Note: every value here is a machine-learned estimate of the named method's result; none was calculated or measured. Some random noise has been added.

The complex binding energy (neutral pair from neutral constituents, energy cost of separating the pair) obtained with surrogate HSE06 for a missing N atom paired with an Au dopant on a B site (V$_{\mathrm{N}}$–Au$_{\mathrm{B}}$) in hexagonal boron nitride is 8.54 eV.
Surrogate HSE06 pairing energy (positive = bound) for neutral pair from neutral constituents for Sb_{O}-Hfᵢ in sinoite (disilicon dinitride oxide): 4.50 eV.
Our surrogate HSE06 estimate of the binding energy for neutral defects (energy cost of separating the pair) for a vacant aluminum site paired with substitutional cobalt on the aluminum site (VAl–CoAl) in wurtzite AlN (P6₃mc, no. 186) is 0.96 eV.
[surrogate HSE06] The pair stabilization energy (energy saved by combining two neutral defects into a neutral complex) for single-layer WSe2 containing the O_Se substitutional defect and the antimony-on-W substitution as nearest neighbours is 0.7 eV.
Method: surrogate HSE06; property: binding energy (positive if they attract) (between neutral defects); structure: interstitial Ag next to interstitial Na in alpha-SnO (P4/nmm); value: 0.71 eV.
The value we adopt for the surrogate HSE06 pairing energy (neutral pair from neutral constituents, positive = bound) of the S-Cl pair (S_As–Clᵢ) in zinc-blende AlAs (F4̄3m, #216) is 2.1 eV.
The surrogate HSE06 result for the binding energy (positive if they attract) (between neutral defects) of the cadmium-niobium pair (CdSi–NbHf) in HfSiO₄ (I4₁/amd) is about 6.56 eV.
For a vacancy of O next to Te on O's site in ceria (CeO2) (Fm-3m), surrogate HSE06 gives the binding energy (positive if they attract) (between neutral defects) as 1.1 eV.
With exchange and correlation described by surrogate HSE06, the binding energy (positive if they attract) (between neutral defects) for Sb replacing O paired with the Mo interstitial in wurtzite zinc(II) oxide is about 2.92 eV.
In surrogate HSE06, the pair binding energy for neutral pair from neutral constituents (positive means attraction) associated with As on Sb's site next to W on Ga's site in zinc-blende GaSb (F-43m) is about 0.4 eV.
